Estimated by a model fitted to DFT

One As atom in place of a host Ge atom and one Cu atom in an interstitial position on neighbouring sites in Ge-I was studied in ML-estimated HSE06, where its binding energy (Fermi level at the valence band's top) equals -0.3 eV. A complex of Lu on the Mo sublattice and one P atom in place of a host S atom at nearest-neighbour separation in 2H-MoS2 was studied in ML-estimated HSE06 (remark: shallow levels aren't counted), where its ε(0/-1) − E_V equals 0.26 eV. Within ML-predicted HSE06, a Na atom at an interstitial site next to a Ni interstitial in zinc-blende GaAs in F-43m is found to have a binding energy for all-neutral constituents of 0.12 eV. The nearest-neighbour configuration of Ga on the Cd sublattice and the Ca_Cd substitutional defect in zinc-blende CdTe was studied in surrogate HSE06, where its binding energy evaluated at the conduction band's bottom equals 0.08 eV.